Estimated by a model fitted to DFT

monoclinic hafnium(IV) oxide (P21/c), nearest-neighbor Be_i–La_Hf pair by ML-estimated HSE06 (remark: shallow levels aren't counted) => ε(+/−) − Ev 4.53 eV